Surrogate-model predictions (not simulated directly).

With ML-r2SCAN, we obtain for ZrGa2 in contact with ZnS(110) an areal energy density of the interface of 0.42 J m-2.

Calculations on a Ti2In(BO3)3(201) slab in C2/c with an ML model of the study of adsorption in HSE06 (starting from r2SCAN's structures) yield an adsorption energy E_ads of O at the HSE06 level of 1.92 eV.

Calculations on a Cd(0001) coating on polar orthorhombic hafnia-type ZrO2(110) with ML-r2SCAN+rVV10 (remark: this method failed a lab check) yield a work of separation W_sep of 0.80 J m-2.

With ML-r2SCAN+rVV10, we obtain for melt-quenched amorphous AgWGeTe (atomic ratio Ag:W:Ge:Te = 33:13:11:43) (remark: a learned potential made the glass) an energy of formation ΔEf of 0.10 eV atom⁻¹.

With ML-r2SCAN with HSE06 band edges, we obtain for a N atom occupying an O lattice site (N_O) in MgGa2O4 in Imma (remark: further charges may be stable) a (+1/0) charge transition level above the VBM of 1.28 eV.

Calculations on a NiCoO2(210) slab in Pna2_1 (from the bulk band edges) with ML-HSE06 yield an ionization energy of 5.92 eV.

With ML-r2SCAN+rVV10, we obtain for Cs2TeO4 in Pnma an estimated VBM–CBM gap of 3.80 eV.

With ML-r2SCAN, we obtain for Ca5Sb3 on 4H-SiC(0001) an areal energy density of the interface of 1.86 J m-2.

With ML-PBEsol, we obtain for La3Hf2Cd3Ge4Rh8 in P422 a formation energy from the elements of -0.71 eV atom⁻¹.

Calculations on LiPaO3 in Pm-3m with ML-DD-r2SCANH with spin-orbit coupling yield an estimated VBM–CBM gap of 5.09 eV.

Calculations on a CuGe2Sb2(01-13) slab in P-3m1 with ML-r2SCAN yield an E_vac − EF of 4.56 eV.

Calculations on melt-quenched amorphous Hf–La–Zr–O–N (22.2 at.% Hf, 8.7 at.% La, 8.7 at.% Zr, 31.4 at.% O and 29 at.% N) with ML-r2SCAN+rVV10 (remark: a learned potential made the glass) yield a ρ of 8.05 g/cm3.

With ML-r2SCAN, we obtain for K4TlVMo2O12 in Pc an estimated VBM–CBM gap of 2.91 eV.

With ML-r2SCAN with hybrid band edges, we obtain for amorphous B0.6La0.4O0.91N0.39 on 4H-SiC (remark: a learned potential made the glass; this method failed a lab check) a conduction band offset Ec(insulator) − Ec(semiconductor) of 1.17 eV.

With ML-r2SCAN, we obtain for CuBe4AlO6 in P6_3/mmc a formation energy from the elements of -2.73 eV atom⁻¹.

Calculations on P5H14C5S2 in P2_1/c with ML-HSE06 yield an estimated VBM–CBM gap of 4.20 eV.

With ML-HSE06, we obtain for an ordered Sc0.5Ga0.5N(010) slab in Pmn2_1 (from the bulk band edges) an ionization energy of 4.85 eV.

Calculations on Ba6SSe5 in C2/m with ML-r2SCAN+rVV10 yield a formation energy from the elements of -2.40 eV atom⁻¹.

Calculations on Sr6P2Te3 in I4/mmm with ML-r2SCAN+rVV10 yield a hole effective mass of 0.92 m0.

With ML-HSE06+SOC, we obtain for In0.625Ga0.375As0.875P0.125/Al0.6875Ga0.3125As0.6875Sb0.3125 on InP(001) (remark: this method failed a lab check) a conduction band offset Ec(second layer) − Ec(first layer) of 0.92 eV.

With ML-r2SCAN, we obtain for Cs4(CN)Br3 in R3m a shear modulus of elasticity of 6.0 GPa.

With ML-r2SCAN, we obtain for Zr19Pa2Fe2Re12Os4 in Cm an electron-phonon resistivity at 300 K of 79 μΩ cm.

With ML-r2SCAN+rVV10, we obtain for Gd3Dy3Cs2I2S14 in P1 a shear modulus of elasticity of 18.6 GPa.

Calculations on a W2Sn(332) slab in I4/mcm with ML-r2SCAN yield an E_vac − EF of 4.40 eV.